# Output of a DFT surrogate

formula & space group & theory & transverse elastic wave velocity vt [km s⁻¹] \\
\hline
CaGe2Pt & Cmcm, no. 63 & ML-r²SCAN & 2.00 \\
CsCuK4S2Se & I4/m, no. 87 & ML-r2SCAN+rVV10 & 1.80 \\
Y5Au2V & I4/mcm & ML-r²SCAN & 1.69 \\
Cu3Fe2Ni16Si9Tc & P3m1, no. 156 & ML-r²SCAN & 3.15 \\